Machine-learning estimates, not calculations

- rhombohedral lanthanum aluminate, Sr hopping between interstitial positions, +2 charge state: ML-predicted r2SCAN migration barrier 1.75 eV
- ordered Hf0.5Zr0.5O2 (Pc), As_{Zr}-Ti_{Zr} pair, modeled as an ordered alloy: estimated HSE06 (remark: shallow levels aren't counted) transition level above valence band (-1/-2) 3.92 eV
- periclase (magnesium oxide), Na_{Mg}-Nb_{Mg} pair: ML-predicted HSE06 binding energy (positive if they attract) (between neutral defects) 5.59 eV
- HfSiO4 (I41/amd), B on Si's site next to Ni on Si's site: surrogate HSE06 binding energy (positive if they attract) (B_Si(-1) + Ni_Si(-3) → B_Si–Ni_Si(-4)) -0.65 eV
- tetragonal zirconia, Si hopping between interstitial positions, neutral: ML-predicted r2SCAN migration barrier 1.33 eV
- diamond-cubic germanium (Fd-3m), Zn_{Ge}-Va_{Ge} pair: surrogate HSE06 binding energy (positive if they attract) (Zn_Ge(-2) + v_Ge(-1) → Zn_Ge–v_Ge(-3)) 0.52 eV
- zinc-blende cadmium telluride, W_{Cd}-Va_{Te} pair: ML-predicted HSE06 (remark: shallow levels aren't counted) transition level below conduction band (+2/0) 0.49 eV
- wurtzite aluminum nitride, P hopping between interstitial positions, +1 charge state: estimated r2SCAN migration barrier 1.27 eV
- 3C-silicon carbide, Cl_{C}-Cl_{C} pair: estimated HSE06 binding energy (positive if they attract) (Fermi level at the valence band's top) -3.25 eV
- zinc-blende GaAs (F-43m), P on Ga's site next to a vacancy of Ga: estimated HSE06 (remark: shallow levels aren't counted) transition level above valence band (+1/0) 0.04 eV
- rutile titanium dioxide, Va_{O}-mediated Te_{O} diffusion, +2 charge state: ML-estimated r2SCAN migration barrier 2.2 eV
- wurtzite zinc oxide, Co hopping between interstitial positions, +1 charge state: ML-predicted HSE06 migration barrier 0.76 eV
- zinc-blende Si0.5Ge0.5 (F-43m), Ag_{Si}-C_{Si} pair, modeled as an ordered alloy: ML-estimated HSE06 (remark: shallow levels aren't counted) transition level above valence band (-1/-2) 0.83 eV
- bixbyite In2O3 (Ia-3), Ga on O's site next to Nb on In's site: ML-estimated HSE06 (remark: shallow levels aren't counted) transition level below conduction band (+5/+2) 1.27 eV
- α-alumina (R-3c), F_{O}-Sn_{Al} pair: estimated HSE06 (remark: shallow levels aren't counted) transition level above valence band (+2/0) 4.84 eV
- α-tin monoxide (P4/nmm), K_{Sn}-Mn_{Sn} pair: estimated HSE06 binding energy (positive if they attract) (Fermi level at the conduction band's bottom) 0.11 eV
- h-boron nitride, Sc_{B}-Sn_{B} pair: estimated HSE06 (remark: shallow levels aren't counted) transition level above valence band (+1/-1) 3.35 eV
- diamond cubic silicon (Fd-3m), C_{i}-Ni_{i} pair: ML-predicted HSE06 binding energy (positive if they attract) (C_i(0) + Ni_i(0) → C_i–Ni_i(0)) 0.88 eV
- cubic gallium phosphide, Se_{P}-Na_{i} pair: ML-estimated HSE06 (remark: shallow levels aren't counted) transition level below conduction band (+2/0) 0.15 eV
- monoclinic hafnium oxide, K_{Hf}-Va_{O} pair: surrogate HSE06 (remark: shallow levels aren't counted) transition level above valence band (+3/+2) 0.39 eV
- wurtzite gallium nitride, Ag_{Ga}-H_{i} pair: estimated HSE06 (remark: shallow levels aren't counted) transition level above valence band (+1/0) 0.28 eV
- α-quartz SiO2 (P3221), C on Si's site next to interstitial C: ML-predicted HSE06 binding energy (positive if they attract) (C_Si(0) + C_i(0) → C_Si–C_i(0)) 2.35 eV
- InGaZnO4 (P2/m), Si on In's site next to a vacancy of In, an ordered alloy: ML-HSE06 binding energy (positive if they attract) (Si_In(+1) + v_In(-2) → Si_In–v_In(-1)) 1.36 eV
- Sc2O3 (Ia-3), B migration by the interstitial mechanism, bixbyite, charge -1: ML-predicted r2SCAN migration barrier 2.03 eV